These calculated values have been blurred a little, so none is exact

Formula, System, Method, Remark, Result
tetragonal TiSrO₃, magnesium dopant on a titanium site adjacent to a strontium vacancy defect (Mg_Ti–Vac_Sr), approximate HSE06, "sensitive to the host's soft mode; the perfect host can distort, which the reference lacks; Mg_Ti–v_Sr(-4) may not be converged", "pairing energy (Mg_Ti′′ + Vac_Sr′′ -> (Mg_Ti–Vac_Sr)′′′′, positive = bound) 0.02 eV"
Si, antimony substitutional adjacent to an antimony substitutional (Sb_Si–Sb_Si), approximate HSE06, -, "pairing energy (n-type limit, EF = Ec, positive = bound) -0.01 eV"